Formula, Symmetry, Method, Formation energy from the elements [eV atom⁻¹]
PrSn10Ge4SbO32, Fmm2, ML-hybrid DFT (HSE06), -1.73
Ge(BF₄)F, #9, ML-r2SCAN+rVV10, -2.70
Ac₃Te₄, #176, ML-DFT (r2SCAN), -1.84
CaScInTeSe₆, #5, ML-DFT (r2SCAN), -1.10
Co₇Ge₂, #63, ML-DFT (r2SCAN), 0.02
Y₃Th₄Zr₃, #160, ML-DFT (r2SCAN), 0.07
Tb2YScZnAu, P4/nmm, ML-DFT (r2SCAN), -0.44
NbPt₈Mg₂, #12, ML-DFT (r2SCAN), -0.64
InScGaAl, #216, ML-DFT (r2SCAN), -0.32
NiHf₂S₄, #164, ML-DFT (r2SCAN), -1.50
Ge₃MoO₆, #163, ML-r2SCAN+U, -1.63
La₅Mg₂In, #139, ML-DFT (r2SCAN), -0.20